ML estimates for real and hypothetical materials (not first-principles results).

Task: estimate the ML-r2SCAN+rVV10 result for ThNi2(0001) on top of GeSe(100) (remark: this method failed a lab check).
Answer: W_sep 2.1 J m-2

Task: estimate the ML-DFT-r2SCAN result for amorphous Zn60Nb30Sc10 (remark: a learned potential made the glass).
Answer: formation energy per atom 0.0 eV atom⁻¹